According to ML-r²SCAN+rVV10, averaged at 300 K, orthorhombic Li6ZrNiO6 (Fmm2, #42) has a mean hole mass of 5 mₑ. According to ML-r²SCAN, averaged at 300 K, over all directions, monoclinic TiPN3 (P21, #4) has a mean hole mass of 1.4 mₑ.